# Machine-learning estimates for known or invented materials

[ML-r²SCAN+rVV10] Na2LaUSe4 [P2/m]: CB1–CB2 separation within the CBM spin channel = 0.14 eV
[ML-DFT (r2SCAN)] ScMg2Al [Cmcm]: interband contribution to ε_2 at 5 eV = 6.38
[ML-DFT (r2SCAN)] Co4AlSn3 [Cm]: cohesive energy = 3.98 eV/atom
[ML-DFT (r2SCAN)] Zn6Te5S [C2/m], (111) surface: average surface stress (f_xx + f_yy)/2 (positive in tension) = 0.23 N/m